# Values estimated by a neural network (not simulated directly)

Q: What does ML-DFT-r2SCAN give for Sn₅Cu₁₄In₃Ca (Pm)?
A: The minimum unscreened plasma frequency is 3.94 eV.